Learned estimates of DFT results for known or invented materials (not first-principles results)

Calculations on PdNbAs2 (C2/m) with ML-r²SCAN yield a reflectance (dip in reflectance) of 45.9 %.

With ML-r²SCAN+rVV10, we obtain for Sr3FeAs3 (Pnma) an elastic constant (C13) of 26 GPa.

Calculations on Tl2TeBr6 (No. 148) with ML-r²SCAN+rVV10 shifted to the HSE06 gap yield a refractive index at 589 nm of 2.66.

With ML-r²SCAN+rVV10, we obtain for CuPu4 (No. 64) a hydrostatic bulk modulus of 50 GPa.

With ML-r²SCAN, we obtain for Co2Tm5Si6C (No. 1) a permittivity at 633 nm (ε2) of 17.4.

Calculations on CuBiY2S5 (No. 62) with ML-r²SCAN + SOC yield a conduction spin splitting of 0.0 meV.

Calculations on SrMnCrP2 (I-4m2) with ML-r²SCAN yield a log moment slope with log volume of 0.61.

With ML-r²SCAN, we obtain for Rh5Ge7 (No. 107) an absorption of a small sphere in water (400 to 700 nm) of 11.5 μm²/μm³.